The following values are all machine-learning estimates of the named functional's results, rather than calculations or measurements. Some random noise has been added.

The surrogate HSE06 number for the complex binding energy (sum of the two neutral formation energies minus that of the neutral pair) of interstitial Pd directly beside a single Bi atom replacing Al in wurtzite AlN is 1.2 eV.
The surrogate HSE06 number for the defect-pair binding energy of the Mo_Si substitutional defect immediately neighbouring N substituting for C in SiC (P63mc) (remark: all defects neutral) is 3.11 eV.
According to surrogate HSE06, the pair binding strength (energy by which the neutral pair lies below its separate neutral constituents) for the first-neighbour pair formed by B at an interstitial site and one Na atom in an interstitial position in bulk hexagonal BN equals 2.1 eV.
If you need the pair stabilization energy (energy saved by combining two neutral defects into a neutral complex) for the nearest-neighbour configuration of Li at a site normally held by Cd and B substituting for Cd in CdTe, surrogate HSE06 gives 1.33 eV.
If surrogate HSE06 is used for In0.5Ga0.5As, with In and Ga in alternate (001) planes (the real alloy is mostly random) containing Zn at an interstitial site and substitutional Sb on the In site as nearest neighbours, the resulting pair binding strength (energy by which the neutral pair lies below its separate neutral constituents) is about 0.1 eV.
Result for interstitial B immediately neighbouring N occupying one Te site in ZnTe (F-43m), surrogate HSE06 level, pair dissociation energy (energy needed to split the neutral pair into isolated neutral defects): 4.6 eV.
The short answer is that the surrogate HSE06 pairing energy (isolated neutral defects minus neutral pair, positive if bound) for the nearest-neighbour configuration of the Au_Si substitutional defect and a single N vacancy in β-Si3N4 is about 6.66 eV.
Evaluating the pair dissociation energy (energy needed to split the neutral pair into isolated neutral defects) for the Sb_In substitutional defect next to one Mn atom in place of a host In atom in bixbyite In2O3 with surrogate HSE06 gives -0.07 eV.
The surrogate HSE06 result for the binding energy of the nearest-neighbour configuration of interstitial Sc and Mn at an interstitial site in bixbyite Y2O3 (remark: all defects neutral) is 0.4 eV.
The neutral binding energy (referenced to the two isolated neutral defects, positive if pairing is favoured) for HfZrO4 containing Sb on the O sublattice and Cr at an interstitial site as nearest neighbours, according to surrogate HSE06, is about 2.8 eV.
For a pair of adjacent defects in 3C-SiC comprising the C vacancy and Ca on the Si sublattice (remark: all defects neutral), surrogate HSE06 gives the pair binding energy as 4.5 eV.
The surrogate HSE06 number for the pair binding energy (neutral charge states, negative if unbound) of an interstitial O atom with the Hf_i defect as its nearest neighbour in La2O3 (P-3m1) is 4.7 eV.
With surrogate HSE06, the binding energy (separated minus paired, all defects neutral) for Zr substituting for Ge and one Li atom in place of a host Ge atom side by side in quartz-type GeO2 is 2.8 eV.
Checked the surrogate HSE06 pair binding energy (neutral charge states, negative if unbound) for a complex of interstitial Mn and the Ag interstitial at nearest-neighbour separation in WS2 (P63/mmc) and got about 0.79 eV.
The table lists the surrogate HSE06 neutral binding energy (referenced to the two isolated neutral defects, positive if pairing is favoured) for the Li interstitial as a nearest neighbour of a single As atom replacing Cd in CdTe as 0.5 eV.
Q: What is the surrogate HSE06 defect-defect binding energy for Cu at a site normally held by W as a nearest neighbour of substitutional Ge on the W site in bulk 2H-WSe2 (remark: all defects neutral)? A: 0.7 eV.
The pair binding energy obtained with surrogate HSE06 for the first-neighbour pair formed by one H atom in place of a host O atom and a single F interstitial in SnO (P4/nmm) (remark: all defects neutral) is 1.5 eV.
